# Predictions of a model fitted to DFT for possibly hypothetical materials

formula & symmetry & system & method & heat of solution from its element [eV] \\
\hline
Ru & #194 & isolated As solute atom & ML-r2SCAN & 0.75 \\